Machine-learning estimates.

Yb5Ca2LiC2O14 (C2/c) was studied in ML-DFT (r2SCAN), where its hole eff. mass equals 10 m₀. Within ML-DFT (r2SCAN), Zn11CuSc (C2/m) is found to have a shear elastic modulus of 57 GPa. single-layer ZrNCl/PdBi2 was studied in ML-r2SCAN+rVV10, where its unrelaxed work of adhesion equals 0.3 J/m2. amorphous Si65Y35 oxynitride with 50% N was studied in ML-DFT (r2SCAN) (remark: a learned potential made the glass), where its εs equals 12. HfSr2Se4 (Pbca) was studied in ML-HSE06 with spin-orbit coupling, where its predicted VBM–CBM gap equals 1.8 eV. Within ML-HSE06 + spin-orbit coupling, MgS0.4375Se0.375Te0.1875/In0.8125Al0.1875As0.75P0.25 on In0.25Ga0.75As(001) (remark: this method failed a lab check) is found to have a ΔEv (first layer relative to the second layer) of -1.2 eV. Within ML-r2SCAN with HSE06 band edges, Co substituting for Cu in Cu2GeS3 (Cc) (in the growth that favours it most) (remark: further charges may be stable) is found to have an E_form (EF at midgap) of 0.6 eV. GaP(110) grown on Sr2Sn(001) was studied in ML-r2SCAN+rVV10 with HSE06 band edges, where its ΔEv (film relative to the substrate) equals -1.1 eV. A (10-10) slab of Ge5Te6 (P-3m1) was studied in ML-DFT (r2SCAN), where its work function equals 4.8 eV. A pair of Pb_Zn and Zn_Pb antisite defects in Pb2ZnSr2OS6 (P-421m) (charge: 0) was studied in ML-DFT (r2SCAN), where its energy cost of swapping two nearby atoms equals 0.8 eV. Pca21 PtGeSe(010) on C2/m Al2O3(100) was studied in ML-r2SCAN+rVV10 with HSE06 band edges, where its ΔEv (film relative to the substrate) equals 1.7 eV. Within ML-r2SCAN+rVV10, V as a dilute alloying solute in C (P63/mmc) is found to have a solution energy relative to the elemental solute of 4.5 eV. Li substituting for In in InAgTeSe (Cc) (in the growth that favours it most) was studied in ML-r2SCAN+rVV10 with HSE06 band edges (remark: further charges may be stable), where its E_form (EF at midgap) equals 1.3 eV. Within ML-HSE06 + spin-orbit coupling, In0.0625Ga0.9375As/GaAs0.75Sb0.25 on InP(001) (remark: this method failed a lab check) is found to have a ΔEv (first layer relative to the second layer) of -0.1 eV. Mn9Mg4P2O24 (Pmma) was studied in ML-r2SCAN+U and HSE06, where its high-frequency dielectric constant equals 4.3. an In0.25Ga0.75As/AlAs0.9375P0.0625 heterostructure on a (001) In0.125Al0.875As substrate was studied in ML-HSE06 + spin-orbit coupling (remark: this method failed a lab check), where its ΔEc (second layer relative to the first layer) equals 0.4 eV.